Rough figures, taken from calculations and perturbed at random

zinc-blende aluminum arsenide (F-43m), N diffusing interstitially, charge state 0, unpaired electrons: 1 / approximate DFT-r2SCAN / ΔEm for 3D migration 1.74 eV
3C-silicon carbide (F-43m), Co diffusing interstitially, charge state +1, unpaired electrons: 2 / approximate DFT-r2SCAN / ΔEm for 3D migration 2.52 eV